A machine-learned model estimated all of the following values to approximate the stated functional; they are not calculations or measurements. Some random noise has been added.

Result for Se on a host lattice site at the germanium (110) face beneath a layer of Ir2Si (Co2Si type) (remark: an idealized interface), surrogate r2SCAN level, dopant segregation energy (best interface site relative to the semiconductor interior, negative if the interface is preferred): -1.92 eV.
According to surrogate r²SCAN+rVV10, the impurity-modified work of separation for an interface holding an amount of Cl equivalent to 0.89 ML between niobium (110) and PtCoO2 (01-12) (delafossite type) (remark: this method has passed no lab check, and failed one on pairs that react) equals 0.4 J/m².
For Zn substituting for Si at the junction of TiCu (relaxed from COD 1524654) and silicon (001) (remark: an idealized interface), the segregation energy (dopant energy at the best interface site minus that inside the semiconductor) at the surrogate r2SCAN level of theory is -1.9 eV.
What does surrogate r2SCAN give for the minimum segregation energy (interface minus semiconductor interior, at the most favourable site) of one Pd atom in an interstitial position at the rhenium/germanium (110) interface (remark: an idealized interface)? about -1.8 eV.
Note on the Na–H complex (Na(Ge)–H(i)) in zinc-blende Si0.5Ge0.5 (F-43m, atomically ordered alloy): association energy (energy cost of separating the pair) for neutral defects with surrogate HSE06 is 2.4 eV.
Surrogate r2SCAN | silver (111) on zirconia (001) (tetragonal zirconia structure) with F at a dose of 9.3e14 cm^-2 trapped beneath the film (remark: not checked against measurements) | relaxed separation energy per unit area | 1.28 J/m²
System: gold (001) on sodium chloride (001) (rock salt type) with 1.0e15 Cr atoms per square centimetre between them (remark: not checked against measurements); functional: surrogate r2SCAN; relaxed work of separation (cost per unit area of detaching the film, with the impurity on the more favourable face): 0.0 J/m².
With exchange and correlation described by surrogate HSE06, the complex binding energy (energy cost of separating the pair) for neutral pair from neutral constituents for the Sb(Si)-Sr(Ge) associate in zinc-blende GeSi (F-43m, no. 216, chemically ordered alloy) is 1.68 eV.
Property: binding energy of the complex (positive if bound) for neutral defects; system: the ($\mathrm{Ni_{Ge}}$ + $\mathrm{Cu_{i}}$) complex in diamond-cubic germanium; surrogate HSE06 value: 1.9 eV.
The table lists the surrogate HSE06 pair binding energy (energy of the isolated neutral defects minus that of the neutral pair) for an adsorbed Ti atom adjacent to a single Sc adatom in 1L tungsten disulfide as 1.7 eV.
In surrogate HSE06, the defect binding energy (pair and separate parts all uncharged, positive means bound) associated with 1L molybdenum diselenide with Ru substituting for Mo sitting right next to an extra Sc atom on the monolayer is 2.60 eV.
In the surrogate r2SCAN description of gold (001) on palladium silicide (0001) (Fe2P type) with 8.3 atoms of O per square nanometre trapped beneath the film (remark: not checked against measurements), the work of separation (relaxed, with the impurity staying on whichever surface gives the lower energy) is 0.65 J/m².
The short answer is that the surrogate HSE06 complex binding energy for neutral defects (> 0 is attractive) for a nearest-neighbor Alᵢ–Ruᵢ pair in Si is 0.9 eV.
The value we adopt for the surrogate r2SCAN dopant segregation energy (positive if the dopant prefers the semiconductor interior to every interface site) of one Au atom in an interstitial position at the plane of contact between bismuth and silicon (001) (remark: an idealized interface) is about -2.10 eV.
Based on surrogate HSE06, the binding energy (positive if they attract) (between neutral defects) for the S_O–Sn_Hf center in monoclinic hafnia is estimated at 1.2 eV.
Surrogate r2SCAN | an interstitial Au atom placed at the yttrium oxide-on-silicon (001) interface (remark: an idealized interface; a learned potential made the glass) | minimum segregation energy (interface minus semiconductor interior, at the most favourable site) | about -1.1 eV
With the surrogate HSE06 functional, the binding energy Eb (neutral defects, isolated defects minus complex) for the Ag–B complex (Ag_Ge–B_i) in zincblende SiGe (alloy with ordered site occupancy) works out to 3.3 eV.
